Machine-learning estimates, not calculations

SiC [P63mc], Mo migration by the vacancy mechanism, 4H, on C's site, paired with a vacancy of C, charge +1; surrogate DFT (r2SCAN); migration barrier 5.08 eV
hafnium(IV) oxide [No. 29], Au interstitial migration, polar orthorhombic, 1+ charge state; ML-hybrid DFT (HSE06); migration barrier 1.3 eV
zinc monoselenide [No. 216], Zn-vacancy-assisted migration of Zn-site Si, zinc-blende, neutral charge state; ML-DFT (r2SCAN); migration barrier 2.1 eV